formula  space group  theory  compression modulus [GPa]
gadolinium chromite  No. 36  ML-r2SCAN+U+rVV10  185
Al4 Sn1 Zn1  No. 124  ML-r²SCAN  72
Au2 Cu1 O4  No. 63  ML-r2SCAN+U  113
Pd4 Pt2 Sr3 Ta1 Zn20  No. 146  ML-r²SCAN  96
K7HfPd6S12I3  P63/mmc  ML-r²SCAN  24.9
Sr3PtRu2Al9  P4/nmm  ML-r²SCAN  76
B12 Ta5 Ti1  No. 166  ML-r²SCAN  302
Rb4LaSc3Zn8O16  P1  ML-r²SCAN  86
Ca1 Ni9 O10  No. 139  ML-r2SCAN+U  195
As1 Ba1 Ge1  No. 14  ML-r2SCAN+rVV10  38.6
Lu6 N6 Nb3 P1  No. 99  ML-r²SCAN  174
Cu3 Mg1 Zn2  No. 123  ML-r²SCAN  110
In1 N3 Zr2  No. 164  ML-r²SCAN  132
C2 Ga2 Mn1 V3  No. 156  ML-r²SCAN  167
Ca1 Cu6 Ga4 Mg1  No. 6  ML-r²SCAN  94
Au1 Ga2 La4  No. 122  ML-r²SCAN  47.6